Estimates from a network trained on simulations for materials that may not exist.

ML-r2SCAN gives monoclinic RhAlIn2 [Pc, monoclinic] a product of resistivity and mean free path of 20 ×10⁻¹⁶ Ω m².